Estimated by a model fitted to DFT

Formula, Functional, Remark, Result
Pmmn Cu3Ge(001) on Fm-3m PbS(100), ML-r2SCAN+rVV10, this method failed a lab check: work of separation, work per unit area to separate the interface into two free surfaces 1.2 J m-2
P-3m1 HfTe2(0001) on Fm-3m Al(100), ML-r2SCAN+rVV10, -, work per unit area to separate the interface into two free surfaces 0.43 J m-2
Pm-3m YbHg(111) on F-43m ScPdSb(100), ML-r2SCAN+rVV10, this method failed a lab check: work of separation, work per unit area to separate the interface into two free surfaces 1.75 J m-2
RuP2 (001)/RbAgO (101), ML-r2SCAN+rVV10, -, work per unit area to separate the interface into two free surfaces 1.22 J m-2
Ru (0001)/SrMg2Bi2 (10-11), ML-r2SCAN+rVV10, this method failed a lab check: work of separation, work per unit area to separate the interface into two free surfaces 1.79 J m-2
AlAs (110)/AlP (110), ML-r2SCAN+rVV10, -, work per unit area to separate the interface into two free surfaces 2.16 J m-2
Cs (100)/CuTe (001), ML-r2SCAN+rVV10, -, work per unit area to separate the interface into two free surfaces 0.87 J m-2
Pm-3m ZrIr3(100) on Fm-3m Co(100), ML-r2SCAN+rVV10, -, work per unit area to separate the interface into two free surfaces 4.92 J m-2
HfMo2 (100)/hexagonal GaN (11-20), ML-r2SCAN+rVV10, this method failed a lab check: work of separation, work per unit area to separate the interface into two free surfaces 3.6 J m-2
Co2MnGe (110)/BiTi8O7 (010), ML-r2SCAN+rVV10, -, work per unit area to separate the interface into two free surfaces 2.55 J m-2
Al (111)/Ir (100), ML-r2SCAN+rVV10, -, work per unit area to separate the interface into two free surfaces 5.76 J m-2
TiN(001) on Al-ended Nb2AlC(0001) (211 MAX structure), ML-r2SCAN+rVV10, "this method has passed no lab check, and failed one on pairs that react", reversible work per unit area to separate the interface into two free surfaces 1.69 J m-2
Pb3O4 (110)/Li2CeP2 (0001), ML-r2SCAN+rVV10, -, work per unit area to separate the interface into two free surfaces 0.75 J m-2
Pb (111) deposited on C (001) (diamond structure), ML-r2SCAN+rVV10, this method failed its lab check, reversible work per unit area to separate the interface into two free surfaces 1.35 J m-2
Hf (0001)/PtIn2 (110), ML-r2SCAN+rVV10, -, work per unit area to separate the interface into two free surfaces 3.21 J m-2
CoF2 (100)/BeO2H2 (001), ML-r2SCAN+rVV10, -, work per unit area to separate the interface into two free surfaces 1.13 J m-2
Ta2Si (112)/Ta (110), ML-r2SCAN+rVV10, -, work per unit area to separate the interface into two free surfaces 4.69 J m-2
YAg (110)/Ba3GeO (010), ML-r2SCAN+rVV10, this method failed a lab check: work of separation, work per unit area to separate the interface into two free surfaces 1.04 J m-2
Pt (100)/RhTe (10-11), ML-r2SCAN+rVV10, -, work per unit area to separate the interface into two free surfaces 2.83 J m-2
Ce (111) deposited on N-ended TaN (11−21) (ε-TaN structure), ML-r2SCAN+rVV10, "this method has passed no lab check, and failed one on pairs that react", reversible work per unit area to separate the interface into two free surfaces 3.68 J m-2
Co2FeAl (111)/YN (100), ML-r2SCAN+rVV10, this method failed a lab check: work of separation, work per unit area to separate the interface into two free surfaces 2.22 J m-2
Ga3PO7 (11-20)/BaS3 (001), ML-r2SCAN+rVV10, -, work per unit area to separate the interface into two free surfaces 0.94 J m-2
Ag (001) deposited on TiAl-ended Ti3AlN (001) (antiperovskite type), ML-r2SCAN+rVV10, "this method has passed no lab check, and failed one on pairs that react", reversible work per unit area to separate the interface into two free surfaces 2.32 J m-2
TiAl (101)/YCu5 (10-10), ML-r2SCAN+rVV10, -, work per unit area to separate the interface into two free surfaces 3 J m-2
IrO2 (110)/β-Co (110), ML-r2SCAN+rVV10, -, work per unit area to separate the interface into two free surfaces 2.78 J m-2
R-3m PdCoO2(01-12) on I-42d ZnSiAs2(101), ML-r2SCAN+rVV10, this method failed a lab check: work of separation, work per unit area to separate the interface into two free surfaces 0.72 J m-2
SrAg5 (10-10)/MgGeP2 (001), ML-r2SCAN+rVV10, this method failed a lab check: work of separation, work per unit area to separate the interface into two free surfaces 1.71 J m-2
Sm (0001)/NbSi2 (0001), ML-r2SCAN+rVV10, -, work per unit area to separate the interface into two free surfaces 3.13 J m-2
Bi2Ru2O7 (100)/BaGeF6 (10-10), ML-r2SCAN+rVV10, this method failed a lab check: work of separation, work per unit area to separate the interface into two free surfaces 0.45 J m-2
Co2FeAl (110)/ZrPtGe (001), ML-r2SCAN+rVV10, -, work per unit area to separate the interface into two free surfaces 3.59 J m-2
LaSb (100)/K2S3 (010), ML-r2SCAN+rVV10, this method failed a lab check: work of separation, work per unit area to separate the interface into two free surfaces 0.51 J m-2
I4/mmm Gd2BiO2(101) on Cmcm ZrTe5(010), ML-r2SCAN+rVV10, -, work per unit area to separate the interface into two free surfaces 0.85 J m-2